ML-hybrid DFT (HSE06) predicts that BaSrTi4O8 (space group C2) has a predicted band gap of 1.4 eV. ML-r²SCAN with HSE06's shift gives SnAlOx glass (Sn:Al = 81:19) (remark: a learned potential made the glass; this method failed a lab check) a predicted Tauc gap of 2.5 eV. ML-DFT (r2SCAN) predicts that the Ca2 Cu5 Rh3(112̄1) surface (space group No. 147) has a work function of 3.8 eV. ML-r²SCAN+rVV10 with HSE06 band edges predicts that cubic TiN (100) on top of cubic RbH (100), lattice match 2 (remark: this method failed a lab check) has an electron barrier of 0.5 eV. ML-DFT (r2SCAN) predicts that amorphous SiO2/HfO2 with an oxide layer of 50% C and 50% Sn (remark: a learned potential made the glass; this method failed a lab check; the HfO2 is largely crystalline) has a threshold shift of -0.23 V. ML-r²SCAN+U gives Ag1 O4 V2 (space group No. 15) (remark: without LO-TO splitting) a top optical phonon of 698 cm⁻¹. ML-hybrid DFT (HSE06) gives In on Si's site in LaSiBO5 (space group P31) (remark: further charges may be stable) a transition level above valence band (0/-1) of 1.1 eV. an ML model of the study of a defect (r²SCAN+rVV10, against HSE06's band edges) predicts that Na on Hg's site in AgHg2InS4 (space group Cm) (remark: further charges may be stable) has a defect's formation energy in mid-gap, under the growth that favours it of 0.6 eV. ML-HSE06+SOC gives Zn0.25Cd0.75S/Si0.75Ge0.21875Sn0.03125 on Si(110) (remark: this method failed a lab check) an electron barrier from the first layer into the second of 0.2 eV. an ML model of a dielectric-dependent hybrid+SOC gives KTa0.5Nb0.5O3/SrZrO3 on SrZr0.5Ti0.5O3(001) (remark: this method failed a lab check) a hole barrier from the first layer into the second of 0.5 eV. ML-r²SCAN+rVV10 predicts that La2 Sc1 Ta3 (space group No. 164) has a shear modulus of 28 GPa. ML-DFT (r2SCAN) gives Cu3 Ir3 La8 Mg2 (space group No. 6) a plasma frequency of 2.0 eV.